Wherever a method is named below, the value is a machine-learned estimate of what it would give, not a calculation or measurement. Some random noise has been added.

Next is the Au(001)/HfO2(111) (baddeleyite structure) boundary decorated with 7.2e14 H atoms per square centimetre (remark: not checked against measurements), where ML-predicted DFT-r2SCAN puts the relaxed interfacial work of separation at about 0.2 J m-2.
Result for the Mg_Si substitutional defect in the interfacial region of V3Pd/Si(110) (remark: an idealized interface), ML-predicted DFT-r2SCAN level, interface segregation energy (lowest-energy interface site minus semiconductor bulk site): -3.0 eV.
The table lists the ML-predicted DFT-r2SCAN best-site segregation energy (interface minus semiconductor interior) for substitutional Be on the Ge site at the plane of contact between Cu (fcc) and Ge(110) (remark: an idealized interface) as about -0.8 eV.
The ML-predicted DFT-HSE06 value of the pairing energy for neutral defects (positive if bound) for a silicon vacancy defect adjacent to a vanadium substitutional on germanium in zinc-blende Si0.5Ge0.5 (ordered alloy) is 2.61 eV.
For the molybdenum-aluminum pair (Mo_Ge–Al_Ge) in diamond-cubic Ge, the pair binding energy for neutral pair from neutral constituents (positive means attraction) expected from ML-predicted DFT-HSE06 is about -0.3 eV.
Note on Cl on As's site next to Sb on As's site in zinc-blende GaAs (F-43m): pair binding energy (neutral defects, energy cost of separating the pair) with ML-predicted DFT-HSE06 is 0.5 eV.
The film-substrate work of separation (including relaxation, with the impurity remaining on the surface where it is more stable) that ML-predicted DFT-r2SCAN assigns to NiAl(110) on TaN(110) (rock salt structure) with 7.3e14 atoms/cm² of Mn trapped beneath the film (remark: not checked against measurements) is 3.6 J m-2.
We report the ML-predicted DFT-r2SCAN dopant segregation energy for the YB12/Si(110) heterointerface hosting one B atom in an interstitial position (remark: an idealized interface) as -2.6 eV.
For the pairing energy (energy cost of separating the pair) for neutral pair from neutral constituents of interstitial Al next to interstitial Ni in zinc-blende SiGe (F-43m, an ordered alloy), ML-predicted DFT-HSE06 yields 0.7 eV.
Estimated work of separation for the La(111)/CaF2(110) (fluorite structure) junction incorporating B at a coverage of 0.40 ML (remark: not checked against measurements) (ML-predicted DFT-r2SCAN): 0.9 J m-2.
Result for interstitial Na sitting between the YZn3 (relaxed from COD 2106397) film and the Si(110) surface (remark: an idealized interface), ML-predicted DFT-r2SCAN level, segregation energy (dopant energy at the best interface site minus that inside the semiconductor): -1.0 eV.
The ML-predicted DFT-HSE06 prediction for the incremental binding energy (separate cluster and interstitial minus the combined complex, all neutral) of a single W interstitial added to the vacancy-centred B3V cluster in Si is about 4.3 eV.
This section concerns the H–Ba complex (H_S–Ba_Mo) in molybdenite (molybdenum(IV) sulfide) (P63/mmc, No. 194), whose complex binding energy (isolated defects minus complex) for neutral pair from neutral constituents in ML-predicted DFT-HSE06 is 2.57 eV.
Note that the ML-predicted DFT-HSE06 binding energy of the complex (positive means attraction) for neutral defects for a Bi substitutional on Ge adjacent to a Ga substitutional on Si in zinc-blende SiGe (ordered alloy phase) is about 1.7 eV.
As for a nitrogen–tellurium defect pair (N$_\text{As}$–Te$_\text{As}$) in cubic boron monoarsenide (F$\bar{4}$3m), the E$_b$ (neutral pair from neutral constituents, positive means attraction) with ML-predicted DFT-HSE06 comes out at 1.4 eV.
Entry for a substitutional indium atom complexed with copper at an interstitial site in germanium: ML-predicted DFT-HSE06 binding energy of the complex (> 0 is attractive) for neutral defects = about 1.04 eV.
Method: ML-predicted DFT-r2SCAN; property: best-site segregation energy; structure: interstitial Hf placed at the a-Zr0.9Y0.1O1.95-on-Si(001) interface (remark: an idealized interface; a learned potential made the glass); value: -2.0 eV.
